Approximate values from a learned model for materials that may not exist.

ML-DFT-r2SCAN run on Ag1 O6 Pd1 Te1 (No. 163) finished: enthalpy of formation = -0.6 eV per atom
ML-DFT-r2SCAN run on Li6MgAl6Pd15Au4 (Immm) finished: enthalpy of formation = -0.7 eV per atom
ML-DFT-r2SCAN run on MgAu2In2 (P-3m1) finished: enthalpy of formation = -0.4 eV per atom
ML-DFT-r2SCAN run on Cd3 Cr9 S16 (No. 115) finished: enthalpy of formation = -1.0 eV per atom
ML-r2SCAN+rVV10 run on CuSn2Bi3 (P3m1) finished: enthalpy of formation = 0.1 eV per atom
ML-DFT-r2SCAN run on Mn1 Pd8 Ta2 (No. 12) finished: enthalpy of formation = -0.4 eV per atom
ML-r2SCAN+rVV10 run on Hf1 In3 Rh4 (No. 123) finished: enthalpy of formation = -0.7 eV per atom
ML-DFT-r2SCAN run on Ag1 Ge3 (No. 221) finished: enthalpy of formation = 0.3 eV per atom